# Learned estimates of DFT results for materials that may not exist

* amorphous Si-Zr-O-N (cation ratio Si:Zr = 77:23, N/(N+O) = 0.3): ML-r2SCAN+rVV10 (remark: a learned potential made the glass) mass per unit volume 3.22 g cm⁻³
* amorphous Ge–Sb–Se (20 at.% Ge, 6 at.% Sb and 74 at.% Se): ML-r2SCAN+rVV10 (remark: a learned potential made the glass) mass per unit volume 4.31 g cm⁻³
* amorphous Al–Ge–Sb–Te (5 at.% Al, 31 at.% Ge, 7 at.% Sb and 57 at.% Te): ML-r2SCAN+rVV10 (remark: a learned potential made the glass) mass per unit volume 5.44 g cm⁻³
* amorphous HfNbTaLaOx (Hf:Nb:Ta:La = 60:20:14:6): ML-r2SCAN+rVV10 (remark: a learned potential made the glass) mass per unit volume 7.96 g cm⁻³